# Surrogate-model predictions for possibly hypothetical materials (not calculations)

- Pd(111)/N-terminated Ti3AlN(001) interface: ML-r2SCAN+rVV10 (remark: this method failed a lab check) work of separation 4.10 J/m²
- Cd(0001)/BeO(11−20) interface: ML-r2SCAN+rVV10 (remark: this method failed a lab check) work of separation 0.39 J/m²
- Al(111) on Li2O(111) (antifluorite structure): ML-r2SCAN+rVV10 (remark: this method failed a lab check) work of separation 0.43 J/m²
- Au(001)/LiF(001) interface: ML-r2SCAN+rVV10 (remark: this method failed a lab check) work of separation 0.40 J/m²
- TiAl(101)/VSi-terminated V3Si(001) interface: ML-r2SCAN+rVV10 (remark: this method failed a lab check) work of separation 3.92 J/m²
- Fe(110)/VSi-terminated V3Si(001) interface: ML-r2SCAN+rVV10 (remark: this method failed a lab check) work of separation 4.51 J/m²
- Nb(110)/Pt-terminated PtCoO2(0001) interface: ML-r2SCAN+rVV10 (remark: this method failed a lab check) work of separation 6.45 J/m²
- Ga(010)/CaF2(111) interface: ML-r2SCAN+rVV10 (remark: this method failed a lab check) work of separation 0.26 J/m²